Machine-learning estimates, not calculations

| compound | method | remark | work of separation [J/m²] |
|---|---|---|---|
| cubic Ag (100)/cubic Cr (110) | ML-r2SCAN+rVV10 | - | 2.97 |
| cubic LaMg (110)/cubic ZnS (110) | ML-r2SCAN+rVV10 | this method failed a lab check: work of separation | 1.78 |
| tetragonal W5Si3 (100)/hexagonal Os (0001) | ML-r2SCAN+rVV10 | - | 3.61 |
| cubic RuAl (100)/tetragonal ZnGa2S4 (100) | ML-r2SCAN+rVV10 | this method failed a lab check: work of separation | 2.46 |
| cubic LiI (100)/rhombohedral KSmS2 (10-14) | ML-r2SCAN+rVV10 | - | 0.57 |
| C2/m Nb2Se(001) on P63/mmc TiSe(10-10) | ML-r2SCAN+rVV10 | - | 0.96 |
| AgMg(110) on TiO2(101) (anatase structure) | ML-r2SCAN+rVV10 | this method failed a lab check: a work of adhesion's change between two substrates | 0.98 |
| cubic K2Pt (110)/orthorhombic Ge2ON2 (110) | ML-r2SCAN+rVV10 | - | 1.78 |
| Pm-3m Ni3Si(100) on I-4 ZnGa2Se4(100) | ML-r2SCAN+rVV10 | this method failed a lab check: work of separation | 2 |
| Cu (111)/orthorhombic perovskite-structured NaTaO3 (120) | ML-r2SCAN+rVV10 | this method failed a lab check: a work of adhesion's change between two substrates | 0.74 |
| Pm-3m FeCo(110) on Pm-3m Ti3AlC(100) | ML-r2SCAN+rVV10 | - | 4.34 |
| rhombohedral Sb (0001)/monoclinic Ir4Si5 (10-1) | ML-r2SCAN+rVV10 | - | 1.04 |
| Ir (111)/TiAl-terminated antiperovskite-structured Ti3AlC (111) | ML-r2SCAN+rVV10 | this method has passed no lab check, and failed one on pairs that react | 5.86 |
| cubic BaS (100)/tetragonal PbClF (001) | ML-r2SCAN+rVV10 | - | 0.31 |
| cubic RhSi (110)/cubic K2PtCl6 (110) | ML-r2SCAN+rVV10 | this method failed a lab check: work of separation | 0.55 |
| Fd-3m PrPt2(110) on I-42d CuAlSe2(110) | ML-r2SCAN+rVV10 | this method failed a lab check: work of separation | 1.62 |